Estimates, from a fitted model

For each compound: ML-estimated average volume per atom [Å³]; ML-estimated Debye temperature [kelvin]; ML-estimated energy of formation [eV per atom]
HoCuH3SO7, 10.35 390 -1.81
Ca2Zn2As3, 21.9 316 -0.87
Si29Ni71, 11.00 442 -0.47
Mg2LaAg5Te6, 27.5 171 -0.64
B3HIn2O8, 10.06 487 -2.24
H6C3Te2SN3F3, 13.96 196 -0.46
Er2Re3P5, 16.10 362 -0.81
TlSBr, 29.3 124 -0.48
BaB4N2O12, 11.98 364 -1.77
Na2CaBr4, 29.9 196 -2.08
H2PtC6O6 (No. 162), 13.26 223 -0.58
BaLaBeBS5, 21.1 304 -1.69
MnIr2S4, 17.96 283 -0.62
TeP2H16C6I2, 13.34 194 -0.06
LiH4Se0.9S0.1NO4, 10.48 310 -1.01
Li4H2RuN6O13, 10.97 314 -0.81